Estimates from a network trained on simulations for possibly hypothetical materials

We ran ML-HSE06 on Cs2Na2SnGeF12 in Pc and found that its estimated band gap is 7.33 eV.
We ran ML-r2SCAN on BeTe (001) covered by YS and found that its interface energy is -0.32 J/m².